These calculated values have been blurred a little, so none is exact

[approximate HSE06] corundum (Al2O3), 1NN complex of one Ga atom in place of a host Al atom with an interstitial H atom: pair binding energy (Ga_Al(0) + H_i(-1) → Ga_Al–H_i(-1)) = 0.19 eV
[approximate HSE06] wurtzite AlN [P63mc], V_N defect paired with Mg substituting for Al at nearest-neighbour distance: neutral binding energy = 4.14 eV
[approximate HSE06] 4H-SiC, 1NN complex of interstitial F with the As_Si substitutional defect: neutral binding energy = 3.35 eV
[approximate HSE06] HfZrO4 [Pc], Ti replacing a Hf atom paired with substitutional Y on the Zr sublattice, an ordered alloy: binding energy (positive if they attract) (Ti_Hf(0) + Y_Zr(0) → Ti_Hf–Y_Zr(0)) = 0.14 eV
[approximate HSE06] bixbyite In2O3, C_O-Ge_In pair: neutral-state association energy = 1.03 eV
[approximate HSE06] wurtzite ZnO, Ga_Zn-V_Zn pair: binding energy (positive if they attract) (Ga_Zn(+1) + v_Zn(0) → Ga_Zn–v_Zn(+1)) = 0.43 eV
[approximate HSE06] monoclinic ZrO2, aluminum substituting for zirconium next to substitutional tantalum on the zirconium sublattice: binding energy of the pair in charge state +1 = 0.13 eV
[approximate HSE06] cubic Sc2O3 [Ia-3], F on O's site next to N on O's site: binding energy (positive if they attract) (F_O(+1) + N_O(0) → F_O–N_O(+1)) = -0.11 eV